Estimates, from a fitted model

Columns: ML-estimated atomic volume Ω [Å³ per atom]; ML-estimated thermal conductivity [W/mK]; ML-estimated fusion temperature [kelvin]
KCuAlP2O11 (space group P61) | 14.60, 2.59, 910
PtH | 8.83, 45.2, 1000
KCa11H13C2NO | 14.74, 2.29, 1200
Mn3NiC | 11.27, 12.0, 1400
NaPd2Hg2 | 19.37, 85, 960
AsH6SNO6 | 9.76, 1.15, 490
Pd2Sc | 16.46, 33.0, 1700
Tl4Ge5Se12 | 28.3, 0.62, 750
La2GaNbSe7 (space group Fd-3m) | 25.1, 0.61, 1400
Al5Na3O8S | 14.17, 3.53, 1700
BaH8C4S2O12F6 | 11.68, 1.17, 450
NaCeP2O6 | 13.98, 2.33, 1400
BaLaCuBr3 | 30.8, 2.42, 1000
Ba7Ga2TeH2O11 | 17.78, 1.06, 1500
Zn(OCS)2 | 16.51, 2.19, 630
I6Li2O18Ti | 14.06, 1.11, 760
Cr5Ge3 | 13.34, 2.67, 1400
Zn3B6Pt20 | 13.58, 33.0, 1500
SmTiCdF9 | 14.48, 1.28, 960
Nd2Ni4.75Rh0.25B4 | 12.51, 16.9, 1700
CsCFO | 20.8, 0.94, 600
Sn2H2TeO5F2 | 13.22, 1.27, 870
NdAs2Rh2 | 17.69, 14.3, 1800
V5Si4Pd4 | 13.76, 5.8, 1700
RbLaAs4S12 | 25.7, 0.99, 850
LiPr2MoO6 | 12.35, 2.13, 1800
Ta6VAs3O25 | 14.38, 2.87, 1500
K2LiScSe3 (space group C2) | 27.5, 1.25, 1100
Al3Cd5O9F | 12.11, 3.28, 1700
HoCoAsHO5 (space group P212121) | 11.33, 2.25, 1400
IrSrCuS3 | 19.78, 1.17, 1300
EuCdSbF | 23.1, 1.57, 1300